# Machine-learning estimates

[ML-r2SCAN] LiV₂N₃ [P6₃/mcm, No. 193]: predicted band gap Eg = 0.0 eV
[an ML model of the study of a defect (r2SCAN, against HSE06's band edges)] Bi₁₂HfO₂₀ [I23, No. 197], chlorine at the oxygen position (remark: further charges may be stable): defect formation enthalpy at mid-gap EF under the growth conditions most favourable to the defect = 1.0 eV
[ML-r2SCAN] melt-quenched amorphous silicon tantalum yttrium oxide (Ta/(Si+Ta+Y) = 0.11, Y/(Si+Ta+Y) = 0.11) (remark: a learned potential made the glass): per-atom formation energy = -3.0 eV/atom
[ML-r2SCAN with hybrid band edges] a-Si₀.₇Zr₀.₃O₂–AlGaAs₂ interface (remark: a learned potential made the glass; this method failed a lab check): CBO (Si₀.₇Zr₀.₃O₂ − AlGaAs₂) = 2.1 eV
[ML-r2SCAN+rVV10] WO₃ (010) with a Pb (001) overlayer (remark: this method failed a lab check): ideal work of separation (W_sep) = 0.5 J/m2
[ML-HSE06] MgAu2O4 [I41/a], (001) surface, from the bulk band edges: E_vac − E_VBM = 7.9 eV
[ML-r2SCAN+U] Ba₄SrFeW₂O₁₂ [P4, No. 75]: shear modulus μ = 54 GPa
[ML-HSE06] Na₂UCl₆ [Pnnm, No. 58]: formation energy from the elements = -2.1 eV/atom